Values estimated by a neural network for materials that may not exist (not calculations).

4H-SiC/amorphous Sc<sub>0.7</sub>Hf<sub>0.3</sub>O<sub>1.41</sub>N<sub>0.16</sub> interface by ML-r²SCAN with hybrid band edges (remark: a learned potential made the glass; this method failed a lab check) → electron injection barrier 0.47 eV
GaNbO<sub>6</sub>W (space group P4<sub>2</sub>nm), C<sub>O</sub>, in the growth regime where the defect forms most readily by ML-r²SCAN with HSE06 band edges (remark: further charges may be stable) → formation energy (E<sub>F</sub> = E<sub>g</sub>/2) 3.07 eV
Mn<sub>3</sub>Ba–amorphous hafnium silicate interface by ML-r2SCAN meta-GGA (remark: a learned potential made the glass) → work of adhesion W<sub>ad</sub> for rigid separation 1.81 J/m^2
crystalline WLuMn<sub>2</sub>–amorphous alumina interface, with 2 O/nm² at the interface by ML-r2SCAN meta-GGA (remark: a learned potential made the glass) → work of adhesion W<sub>ad</sub> for rigid separation 3.23 J/m^2
AlBe<sub>6</sub>CuTl (space group R3m) by ML-r2SCAN meta-GGA → shear modulus 71 GPa
junction between InAs<sub>1−x</sub>P<sub>x</sub> (x = 0.625) and In<sub>0.5625</sub>Ga<sub>0.4375</sub>As<sub>0.3125</sub>P<sub>0.6875</sub> grown on GaSb(001) by ML-HSE06+SOC (remark: this method failed a lab check) → valence band offset (InAs<sub>0.375</sub>P<sub>0.625</sub> relative to In<sub>0.5625</sub>Ga<sub>0.4375</sub>As<sub>0.3125</sub>P<sub>0.6875</sub>) -0.16 eV
monolayer WS2 on PtTe2 by ML-r²SCAN+rVV10 with HSE06 band edges (remark: this method failed a lab check) → φ<sub>Bn</sub> 0.61 eV
BiTe (space group P63/mmc), (10-10) surface by ML-r2SCAN meta-GGA → r2SCAN-calculated nitrogen adsorption energy ΔE_N 1.90 eV